Estimates for ideal, clean interfaces

According to estimated r²SCAN+rVV10, the Ir(111)/HfGeO4(001) (scheelite type) interface (remark: this method failed a lab check: a work of adhesion's change between two substrates) has a reversible work per unit area to separate the interface into two free surfaces of 1.1 J/m^2. At the estimated r²SCAN+rVV10 level, cubic CoGa(110) on a rhombohedral LaCuO3(01-12) substrate shows a work per unit area to separate the interface into two free surfaces of 3.1 J/m^2.